ML estimates (not simulated directly):

At the ML-r2SCAN meta-GGA level, Mg3Ti on amorphous HfSiO4 (remark: a learned potential made the glass; this method failed a lab check) shows an effective metal work function of 3.68 eV.
At the ML-r2SCAN meta-GGA level, a-HfSiO$_{4}$ covered by La$_{3}$Rh (remark: a learned potential made the glass; this method failed a lab check) shows an effective metal work function of 3.70 eV.
At the ML-r2SCAN meta-GGA level, a-SiO$_{2}$ covered by IrV (remark: a learned potential made the glass; this method failed a lab check) shows an effective metal work function of 4.29 eV.
According to ML-r2SCAN meta-GGA, Ir3Cd on amorphous HfSiO4 (remark: a learned potential made the glass; this method failed a lab check) has an effective metal work function of 4.39 eV.
According to ML-r2SCAN meta-GGA, a-SiO$_{2}$ covered by crystalline TaSc (remark: a learned potential made the glass; this method failed a lab check) has an effective metal work function of 3.47 eV.
At the ML-r2SCAN meta-GGA level, a-SiO$_{2}$ covered by AuCa (remark: a learned potential made the glass; this method failed a lab check) shows an effective metal work function of 3.07 eV.
According to ML-r2SCAN meta-GGA, a-HfO$_{2}$ covered by Ga$_{3}$Ca (remark: a learned potential made the glass; this method failed a lab check) has an effective metal work function of 3.31 eV.
At the ML-r2SCAN meta-GGA level, a-Al$_{2}$O$_{3}$ covered by crystalline Re$_{3}$Zn, with 2 interfacial O atoms per nm² (remark: a learned potential made the glass; this method failed a lab check) shows an effective metal work function of 4.73 eV.
According to ML-r2SCAN meta-GGA, crystalline Ti3Hf on amorphous ZrO2 (remark: a learned potential made the glass; this method failed a lab check) has an effective metal work function of 3.55 eV.
According to ML-r2SCAN meta-GGA, crystalline W3RhN4 on amorphous ZrO2 (remark: a learned potential made the glass; this method failed a lab check) has an effective metal work function of 4.27 eV.
According to ML-r2SCAN meta-GGA, largely disordered La on amorphous SiO2 (remark: a learned potential made the glass; this method failed a lab check) has an effective metal work function of 3.10 eV.
According to ML-r2SCAN meta-GGA, a-HfO$_{2}$ covered by YSi$_{3}$ (remark: a learned potential made the glass; this method failed a lab check) has an effective metal work function of 3.53 eV.